{"formula": "amorphous Al₀.₄₉La₀.₂₈Hf₀.₂₃O₁.₀₆N₀.₃₇", "xc": "ML-r2SCAN+rVV10", "remark": "a learned potential made the glass", "formation energy [eV/atom]": -2.94}
{"formula": "amorphous Zr69Nb23Hf8 oxide", "xc": "ML-r2SCAN+rVV10", "remark": "a learned potential made the glass", "formation energy [eV/atom]": -3.47}
{"formula": "amorphous In56Si44 oxide", "xc": "ML-r2SCAN+rVV10", "remark": "a learned potential made the glass", "formation energy [eV/atom]": -2.33}
{"formula": "amorphous GeO₂-Ta₂O₅-PbO-La₂O₃ (molar ratio 67.8:13.5:15.2:3.5)", "xc": "ML-r2SCAN+rVV10", "remark": "a learned potential made the glass", "formation energy [eV/atom]": -2.17}
{"formula": "amorphous Ni₅₁Ta₄₀P₉", "xc": "ML-DFT-r2SCAN", "remark": "a learned potential made the glass", "formation energy [eV/atom]": -0.24}
{"formula": "amorphous La₂O₃-Ta₂O₅-Nb₂O₅ (molar ratio 40:39:21)", "xc": "ML-r2SCAN+rVV10", "remark": "a learned potential made the glass", "formation energy [eV/atom]": -3.33}
{"formula": "amorphous Se₅₆Ge₂₂Sb₁₄Sc₈", "xc": "ML-r2SCAN+rVV10", "remark": "a learned potential made the glass", "formation energy [eV/atom]": -0.35}
{"formula": "amorphous SnO₂-BaO-Ta₂O₅ (molar ratio 55.9:36.6:7.5)", "xc": "ML-r2SCAN+rVV10", "remark": "a learned potential made the glass", "formation energy [eV/atom]": -2.39}
{"formula": "amorphous Sb₄₂S₃₇Ga₁₄Ge₇", "xc": "ML-r2SCAN+rVV10", "remark": "a learned potential made the glass", "formation energy [eV/atom]": -0.23}
{"formula": "amorphous Ge16Ga8Te63S13", "xc": "ML-r2SCAN+rVV10", "remark": "a learned potential made the glass", "formation energy [eV/atom]": -0.08}
{"formula": "amorphous C60N14Si19H7 at 2.370 g/cm³", "xc": "ML-r2SCAN+rVV10", "remark": "a learned potential made the glass", "formation energy [eV/atom]": 0.15}
{"formula": "amorphous In₀.₆Sn₀.₂₃Ga₀.₁₇O₁.₆₁₅", "xc": "ML-r2SCAN+rVV10", "remark": "a learned potential made the glass", "formation energy [eV/atom]": -1.81}
{"formula": "amorphous Mo₇₅Ti₁₃Al₁₂", "xc": "ML-DFT-r2SCAN", "remark": "a learned potential made the glass", "formation energy [eV/atom]": 0.16}
{"formula": "amorphous Al₂O₃-SiO₂-BaO-SrO (molar ratio 33.3:37.3:18.7:10.7)", "xc": "ML-r2SCAN+rVV10", "remark": "a learned potential made the glass", "formation energy [eV/atom]": -3.21}
{"formula": "amorphous Si80B20 oxynitride with 32% N", "xc": "ML-r2SCAN+rVV10", "remark": "a learned potential made the glass", "formation energy [eV/atom]": -2.19}
{"formula": "amorphous Te₆₆Sb₂₉In₅", "xc": "ML-r2SCAN+rVV10", "remark": "a learned potential made the glass", "formation energy [eV/atom]": -0.02}
{"formula": "amorphous HfO₂-Al₂O₃-SiO₂-SrO (molar ratio 69.2:9.9:11:9.9)", "xc": "ML-r2SCAN+rVV10", "remark": "a learned potential made the glass", "formation energy [eV/atom]": -3.55}
{"formula": "amorphous Fe₆₂Ga₁₈C₁₁Al₉", "xc": "ML-DFT-r2SCAN", "remark": "a learned potential made the glass", "formation energy [eV/atom]": 0.08}
{"formula": "amorphous Co₆₂P₁₉C₁₁Nb₈", "xc": "ML-DFT-r2SCAN", "remark": "a learned potential made the glass", "formation energy [eV/atom]": -0.08}
{"formula": "amorphous P₂O₅-HfO₂-GeO₂ (25.8 mol% HfO₂ and 12.9 mol% GeO₂, balance P₂O₅)", "xc": "ML-r2SCAN+rVV10", "remark": "a learned potential made the glass", "formation energy [eV/atom]": -2.48}
{"formula": "amorphous GeO₂-WO₃ (molar ratio 59:41)", "xc": "ML-r2SCAN+rVV10", "remark": "a learned potential made the glass", "formation energy [eV/atom]": -1.92}
{"formula": "amorphous B₂O₃-doped P₂O₅ (23 mol% B₂O₃)", "xc": "ML-r2SCAN+rVV10", "remark": "a learned potential made the glass", "formation energy [eV/atom]": -2.29}
{"formula": "amorphous Ta85Zr8Ag7 oxide", "xc": "ML-r2SCAN+rVV10", "remark": "a learned potential made the glass", "formation energy [eV/atom]": -3.00}
{"formula": "amorphous Y₀.₇₄Bi₀.₂₆O₁.₁₅N₀.₂₄", "xc": "ML-r2SCAN+rVV10", "remark": "a learned potential made the glass", "formation energy [eV/atom]": -2.89}
{"formula": "amorphous Al₂O₃-ZnO-SnO₂-In₂O₃ (molar ratio 21.2:34.4:33.1:11.3)", "xc": "ML-r2SCAN+rVV10", "remark": "a learned potential made the glass", "formation energy [eV/atom]": -2.18}
{"formula": "amorphous Si84Ni16 oxide", "xc": "ML-r2SCAN+rVV10", "remark": "a learned potential made the glass", "formation energy [eV/atom]": -2.85}
{"formula": "amorphous Ta₂O₅-Al₂O₃ (molar ratio 56:44)", "xc": "ML-r2SCAN+rVV10", "remark": "a learned potential made the glass", "formation energy [eV/atom]": -3.09}
{"formula": "amorphous HfO₂-TiO₂-B₂O₃-Ga₂O₃ (molar ratio 56.5:25.9:8.8:8.8)", "xc": "ML-r2SCAN+rVV10", "remark": "a learned potential made the glass", "formation energy [eV/atom]": -3.24}
{"formula": "amorphous As23Ge38Sb20Te19", "xc": "ML-r2SCAN+rVV10", "remark": "a learned potential made the glass", "formation energy [eV/atom]": 0.10}
{"formula": "amorphous Ge₄₉Se₃₂Te₁₉", "xc": "ML-r2SCAN+rVV10", "remark": "a learned potential made the glass", "formation energy [eV/atom]": -0.04}
{"formula": "amorphous Si68N32 at 2.236 g/cm³", "xc": "ML-r2SCAN+rVV10", "remark": "a learned potential made the glass", "formation energy [eV/atom]": -0.36}
{"formula": "amorphous Fe47Co25Si18Hf10 oxide", "xc": "ML-r2SCAN+rVV10", "remark": "a learned potential made the glass", "formation energy [eV/atom]": -2.39}